ML estimates for possibly hypothetical materials.

Task: estimate the ML-r2SCAN result for amorphous SiO2/HfO2 with an oxide layer of 75% Gd and 25% Na (remark: a learned potential made the glass; this method failed a lab check; the HfO2 is largely crystalline).
Answer: threshold voltage shift -0.849 V

Q: What does ML-r2SCAN give for the a-SiO2/a-HfO2 interface with ZrO_x interlayer (Zr dose 3.6×10¹⁴ cm⁻²) (remark: a learned potential made the glass; this method failed a lab check; the HfO2 is largely crystalline)?
A: The threshold voltage shift is -0.091 V.

Q: What does ML-r2SCAN give for (Ac,Ta)Ox-inserted amorphous SiO2/HfO2 at a cation dose of 3.6×10¹⁴ cm⁻² (50% Ac, 50% Ta) (remark: a learned potential made the glass; this method failed a lab check; the HfO2 is largely crystalline)?
A: The threshold voltage shift is -0.376 V.

Task: estimate the ML-r2SCAN result for amorphous SiO2/HfO2 with an oxide layer of 75% Mo and 25% Ca (remark: a learned potential made the glass; this method failed a lab check; the HfO2 is largely crystalline).
Answer: threshold voltage shift -0.419 V

Q: What does ML-r2SCAN give for (Bi,Sn)Ox-inserted amorphous SiO2/HfO2 at a cation dose of 3.6×10¹⁴ cm⁻² (50% Bi, 50% Sn) (remark: a learned potential made the glass; this method failed a lab check; the HfO2 is largely crystalline)?
A: The threshold voltage shift is -0.371 V.

Q: What does ML-r2SCAN give for (Ac,La)Ox-inserted amorphous SiO2/HfO2 at a cation dose of 3.6×10¹⁴ cm⁻² (50% Ac, 50% La) (remark: a learned potential made the glass; this method failed a lab check; the HfO2 is largely crystalline)?
A: The threshold voltage shift is -0.630 V.

Q: What does ML-r2SCAN give for an amorphous SiO2/HfO2 stack with an oxide layer whose cations are 75% gallium and 25% silver (remark: a learned potential made the glass; this method failed a lab check; the HfO2 is largely crystalline)?
A: The threshold voltage shift is -0.334 V.

Task: estimate the ML-r2SCAN result for amorphous SiO2/HfO2 with an oxide layer of 50% Sr and 50% Tc (remark: a learned potential made the glass; this method failed a lab check; the HfO2 is largely crystalline).
Answer: threshold voltage shift -0.732 V

Task: estimate the ML-r2SCAN result for an amorphous SiO2/HfO2 stack with an oxide layer whose cations are 75% vanadium and 25% dysprosium (remark: a learned potential made the glass; this method failed a lab check; the HfO2 is largely crystalline).
Answer: threshold voltage shift -0.215 V

Task: estimate the ML-r2SCAN result for an amorphous SiO2/HfO2 stack with an oxide layer whose cations are 50% europium and 50% mercury (remark: a learned potential made the glass; this method failed a lab check; the HfO2 is largely crystalline).
Answer: threshold voltage shift -0.712 V

Task: estimate the ML-r2SCAN result for an amorphous SiO2/HfO2 stack with an oxide layer whose cations are 75% barium and 25% tantalum (remark: a learned potential made the glass; this method failed a lab check; the HfO2 is largely crystalline).
Answer: threshold voltage shift -1.123 V

Q: What does ML-r2SCAN give for an amorphous SiO2/HfO2 stack with an oxide layer whose cations are 75% actinium and 25% lithium (remark: a learned potential made the glass; this method failed a lab check; the HfO2 is largely crystalline)?
A: The threshold voltage shift is -0.701 V.

Q: What does ML-r2SCAN give for (La,Lu)Ox-inserted amorphous SiO2/HfO2 at a cation dose of 3.6×10¹⁴ cm⁻² (50% La, 50% Lu) (remark: a learned potential made the glass; this method failed a lab check; the HfO2 is largely crystalline)?
A: The threshold voltage shift is -0.449 V.

Q: What does ML-r2SCAN give for amorphous SiO2/HfO2 with an oxide layer of 75% Sn and 25% Na (remark: a learned potential made the glass; this method failed a lab check; the HfO2 is largely crystalline)?
A: The threshold voltage shift is -0.449 V.

Q: What does ML-r2SCAN give for an amorphous SiO2/HfO2 stack with an oxide layer whose cations are 75% bismuth and 25% samarium (remark: a learned potential made the glass; this method failed a lab check; the HfO2 is largely crystalline)?
A: The threshold voltage shift is -0.669 V.

Task: estimate the ML-r2SCAN result for an amorphous SiO2/HfO2 stack with an oxide layer whose cations are 50% actinium and 50% phosphorus (remark: a learned potential made the glass; this method failed a lab check; the HfO2 is largely crystalline).
Answer: threshold voltage shift -0.501 V